- Sr5Ga4Cu5Sb6Rh5 (space group Pmm2): ML-r²SCAN density of states at the Fermi level 0.41 per eV per atom
- LaF3 (space group Pm-3n): ML-optB86b-vdW V/N 15 Å³ per atom
- Y3CoSiS7 (space group P6_3): ML-r²SCAN longitudinal speed of sound 5.5 km s⁻¹
- Ba3ZrB24 (space group P4/mmm): ML-r²SCAN daylight transmittance of a 10 nm film 63 %
- La2RuGe (space group P2_1/m): ML-r²SCAN interband part of Im ε(ω) at a photon energy of 0.75 eV 39
- HfZrTa6MnCo7Rh (space group P3): ML-r²SCAN magnon band width 198 meV
- Sc2Ti2P3Ru2 (space group P-62m): ML-r²SCAN interband part of Im ε(ω) at a photon energy of 1.25 eV 28
- amorphous Si42Zr30B14Al14 oxynitride with 24% N: ML-r2SCAN+rVV10 (remark: a learned potential made the glass) average number of nearest neighbors per cation 4.5
- BaPd4Zn8 (space group I4/mmm): ML-r²SCAN intensity reflection coefficient at 550 nm 61 %
- Cs5Hf3Zr2O10F5 (space group P21/m): ML-r²SCAN r2SCAN band gap without spin-orbit coupling 4.3 eV
- HgAlBO4 (space group I-4): ML-r²SCAN predicted derivative of the smallest direct gap with respect to ln V -3.8 eV
- CdMoTeO6 (space group P-42_1m): ML-r2SCAN+U shifted to the HSE06 gap n at 589 nm 2.2
- Li2PdTeO6 (space group P-1): ML-HSE06 predicted direct gap E_g,dir with spin-orbit coupling included 3.4 eV
- P8H5FO4 (space group P-1): ML-r2SCAN + spin-orbit coupling magnitude of the valence-band spin splitting 0.0 meV
- Co3AuSi6 (space group C2): ML-r²SCAN ΔH_f (incl. SOC) -0.2 eV/atom
- Bi3Mn4ScO14 (space group R32): ML-r2SCAN+U largest site-resolved magnetic moment 2.6 μ_B